AgNpSbS4 (space group Cm) / ML-r²SCAN+rVV10 / mean lattice thermal conductivity with one isotope of each element at 300 K by the Boltzmann equation in r2SCAN: 1.04 W/(m K)
Cs3RbPb2Br12 (space group Fm-3m), (331) surface, from the bulk band edges / ML-r²SCAN+rVV10 / ionization potential: 6.70 eV
Sc(HNO₂)₃ (space group No. 160) / ML-r²SCAN / static dielectric constant: 6.17
Ca4SiN4 (space group P21/c), Tb on Ca's site / ML-HSE06 (remark: further charges may be stable; 4f levels left out) / transition level above valence band (+1/0): 2.42 eV
magnesium hydride (110)/ScNiBi (110) interface / ML-r²SCAN+rVV10 (remark: this method failed a lab check) / work of separation: 1.21 J/m²
MgSiAsP (space group No. 9), C replacing As (C(As)) / ML-HSE06 (remark: further charges may be stable) / transition level above valence band (0/-1): 0.14 eV
Sm3GaB (space group Pnma), (011) surface / ML-RPBE / adsorption energy of O by RPBE: -2.89 eV
Sr3ScAl3Si3O15 (space group R-3) / ML-r²SCAN (remark: without LO-TO splitting) / highest zone-center phonon: 1068 cm-1
glassy SiTeSe (atomic ratio Si:Te:Se = 63:4:33) / ML-r²SCAN+D3 (remark: a learned potential made the glass) / formation energy: -0.23 eV/atom
lead (111) on a β-YF3-type yttrium fluoride (001) substrate / ML-r²SCAN+rVV10 with HSE06 band edges / electron barrier: 4.16 eV
NaPd3Ag2 (space group Cmmm) / ML-r²SCAN / plasma frequency: 5.23 eV
YGa4Yb2 (space group I4/mmm) / ML-r²SCAN / estimated band gap: 0.00 eV
glassy Si–Sc–La–O–N (15.2 at.% Si, 12.9 at.% Sc, 9.9 at.% La, 57.1 at.% O and 5 at.% N) / ML-HSE06 (remark: a learned potential made the glass) / estimated gap with tail states: 4.83 eV
TiBi2O6 (space group P321), (11-20) surface / ML-r²SCAN / surface energy: 0.60 J/m2
SrSn(PO₄)₂ (space group No. 15), F replacing O (F(O)) / ML-r²SCAN with HSE06 band edges (remark: further charges may be stable) / transition level above valence band (+1/0): 4.29 eV
CaIn₂P₂ (0001)/CaZn₂P₂ (0001) interface / ML-r²SCAN+rVV10 (remark: this method failed a lab check) / work of separation: 1.25 J/m²
Mn₂IrAl (space group No. 31) / ML-r²SCAN / bulk modulus: 143 GPa
Ba₂MgWO₆ (space group No. 225), Cl replacing O (Cl(O)) / ML-r²SCAN with HSE06 band edges (remark: further charges may be stable) / transition level above valence band (0/-1): 4.23 eV
melt-quenched amorphous ZrCuGaPt (atomic ratio Zr:Cu:Ga:Pt = 73:12:12:3) / ML-r²SCAN (remark: a learned potential made the glass; the modulus is about 15% above a fully relaxed glass's) / Young's modulus: 77 GPa
glassy Si₁₅.₄Ta₁₁.₉Sc₄.₈O₆₇.₈ / ML-HSE06 (remark: a learned potential made the glass) / estimated gap with tail states: 5.10 eV
SrPt₂Cu₄ (space group No. 139) / ML-r²SCAN / plasma frequency: 4.43 eV
Mn₄Zn₄Ga (space group No. 139) / ML-r²SCAN / estimated band gap: 0.00 eV
Mg₂TaN₃ (space group No. 15) / ML-r²SCAN / formation energy: -1.31 eV/atom
K₃Na₂NpBe₆O₁₂ (space group No. 2) / ML-r²SCAN / estimated band gap: 1.25 eV